Estimated by a model fitted to DFT

monoclinic Bi2O3(010) covered by tetragonal TiAl(101) | estimated r2SCAN+rVV10 (remark: this method failed a lab check: work of separation) | work per unit area to separate the interface into two free surfaces 1.8 J/m²
trigonal ZrTe2(0001) covered by cubic Ta3Al2C(110) | estimated r2SCAN+rVV10 | work per unit area to separate the interface into two free surfaces 1.2 J/m²
Hf(0001) on VB(101) (CrB structure) | estimated r2SCAN+rVV10 (remark: this method has passed no lab check, and failed one on pairs that react) | reversible work per unit area to separate the interface into two free surfaces 4.6 J/m²
SiO2(101) [I-42d] covered by rhombohedral AlF3(10-11) | estimated r2SCAN+rVV10 | work per unit area to separate the interface into two free surfaces 2.2 J/m²
orthorhombic TiGe2(111) covered by B2 PrMg(100) | estimated r2SCAN+rVV10 | work per unit area to separate the interface into two free surfaces 2.5 J/m²
cubic ZrN(100) covered by CsCl-type YbIn(111) | estimated r2SCAN+rVV10 | work per unit area to separate the interface into two free surfaces 1.7 J/m²
rhombohedral Sb(0001) covered by C49 ZrSi2(001) | estimated r2SCAN+rVV10 | work per unit area to separate the interface into two free surfaces 0.8 J/m²
orthorhombic RuSb2(010) covered by δ-ZnCl2(010) | estimated r2SCAN+rVV10 | work per unit area to separate the interface into two free surfaces 0.7 J/m²
rhombohedral NaLuS2(10-14) covered by cubic KZnF3(110) | estimated r2SCAN+rVV10 | work per unit area to separate the interface into two free surfaces 0.7 J/m²
Mg(0001) coating on LaOBr(001) (matlockite type) | estimated r2SCAN+rVV10 (remark: this method failed a lab check: a work of adhesion's change between two substrates) | reversible work per unit area to separate the interface into two free surfaces 0.2 J/m²
cubic V3Sn(111) covered by hexagonal Mg(0001) | estimated r2SCAN+rVV10 | work per unit area to separate the interface into two free surfaces 2.3 J/m²
CuAu(101) coating on Ta2O5(111) (B-type pentoxide type) | estimated r2SCAN+rVV10 (remark: this method failed a lab check: a work of adhesion's change between two substrates) | reversible work per unit area to separate the interface into two free surfaces 0.7 J/m²
tetragonal Hf3Te2(001) covered by hcp Os(10-11) | estimated r2SCAN+rVV10 | work per unit area to separate the interface into two free surfaces 1.5 J/m²
zinc-blende AlSb(110) covered by hexagonal Mo2GaC(10-10) | estimated r2SCAN+rVV10 (remark: this method failed a lab check: work of separation) | work per unit area to separate the interface into two free surfaces 1.1 J/m²
I4/mmm Bi2O2Se(112) on Cmcm AgCuS(100) | estimated r2SCAN+rVV10 | work per unit area to separate the interface into two free surfaces 0.6 J/m²
I4/m Ti4O5(101) on I4/mcm W5Si3(110) | estimated r2SCAN+rVV10 | work per unit area to separate the interface into two free surfaces 3.8 J/m²
cubic TaN(100) covered by cubic CoAl(100) | estimated r2SCAN+rVV10 | work per unit area to separate the interface into two free surfaces 4.3 J/m²
monoclinic TaON(11-1) covered by monoclinic In2Ge2O7(110) | estimated r2SCAN+rVV10 | work per unit area to separate the interface into two free surfaces 2 J/m²
hexagonal SrPd5(10-10) covered by bcc Na(110) | estimated r2SCAN+rVV10 | work per unit area to separate the interface into two free surfaces 2.2 J/m²
P63/mmc Tc(0001) on P42/nmc HfO2(101) | estimated r2SCAN+rVV10 (remark: this method failed a lab check: work of separation) | work per unit area to separate the interface into two free surfaces 1.8 J/m²
orthorhombic Sr3Sn2O7(100) covered by tetragonal V8N(100) | estimated r2SCAN+rVV10 (remark: this method failed a lab check: work of separation) | work per unit area to separate the interface into two free surfaces 1.6 J/m²
TiAl(101) coating on ZnTiO3(0001) (ilmenite type) | estimated r2SCAN+rVV10 (remark: this method failed a lab check: a work of adhesion's change between two substrates) | reversible work per unit area to separate the interface into two free surfaces 1.8 J/m²
P63/mmc AuSn(10-11) on Fm-3m CaO(100) | estimated r2SCAN+rVV10 (remark: this method failed a lab check: work of separation) | work per unit area to separate the interface into two free surfaces 0.8 J/m²
Pnma BaCu2Se2(100) on Pnnm FeAs2(010) | estimated r2SCAN+rVV10 | work per unit area to separate the interface into two free surfaces 1.2 J/m²
L10 MnPt(101) covered by trigonal Ta2C(01-11) | estimated r2SCAN+rVV10 | work per unit area to separate the interface into two free surfaces 3.7 J/m²
I4/mmm OsAl2(110) on P63mc BeO(10-10) | estimated r2SCAN+rVV10 | work per unit area to separate the interface into two free surfaces 1.6 J/m²
cubic SrMg(100) covered by cubic FeNi3(110) | estimated r2SCAN+rVV10 | work per unit area to separate the interface into two free surfaces 2.7 J/m²
SiC(100) [F-43m] covered by cubic PbSe(111) | estimated r2SCAN+rVV10 | work per unit area to separate the interface into two free surfaces 1.6 J/m²
Pm-3m YbIn(110) on P21/c ZnAs2(100) | estimated r2SCAN+rVV10 (remark: this method failed a lab check: work of separation) | work per unit area to separate the interface into two free surfaces 1.3 J/m²
orthorhombic Cu2SnTe3(121) covered by orthorhombic BaAg2(011) | estimated r2SCAN+rVV10 | work per unit area to separate the interface into two free surfaces 1.5 J/m²
monoclinic AlNbO4(001) covered by hcp Os(10-11) | estimated r2SCAN+rVV10 (remark: this method failed a lab check: work of separation) | work per unit area to separate the interface into two free surfaces 1.5 J/m²
hexagonal LaSeF(0001) covered by tetragonal NbPd3(101) | estimated r2SCAN+rVV10 (remark: this method failed a lab check: work of separation) | work per unit area to separate the interface into two free surfaces 1.2 J/m²